A fitted model's guesses for real and hypothetical materials (not first-principles results).

compound & symmetry & functional & hole mass (along c) [m_e] \\
\hline
CaZnTi$_{2}$O$_{6}$ & P4$_{2}$mc, #105 & ML-r2SCAN & 2.41 \\
arsenic oxide trifluoride (AsOF$_{3}$) & Cmcm, #63 & ML-r2SCAN+rVV10 & 1.97 \\
FrAgZnS$_{2}$ & I$\bar{4}$m2, #119 & ML-r2SCAN & 1.76 \\
In2UBr2Cl4 & P4/mmm & ML-r2SCAN+U+rVV10 & 3.9 \\
V3SBr4Cl3 & Cm & ML-r2SCAN+U+rVV10 & 7.1 \\
Ho$_{4}$NiSb$_{2}$Se$_{10}$ & Pbcm, #57 & ML-r2SCAN+rVV10 & 1.46 \\
Ba$_{3}$Pu$_{2}$O$_{7}$ & C2/m, #12 & ML-r2SCAN+U & 5.0 \\
Mg$_{3}$Cd$_{9}$Mo$_{2}$Se$_{2}$S$_{16}$ & C2/c, #15 & ML-r2SCAN & 2.61 \\
InY2O4Br & P4/mmm & ML-r2SCAN & 2.37 \\
Na$_{5}$Tm$_{4}$Ge$_{4}$O$_{16}$F & I$\bar{4}$, #82 & ML-r2SCAN & 6.5 \\
KSmTeO$_{3}$ & P$\bar{3}$, #147 & ML-r2SCAN & 3.1 \\
NiMnCr$_{2}$O$_{6}$ & R3, #146 & ML-r2SCAN+U & 6.6 \\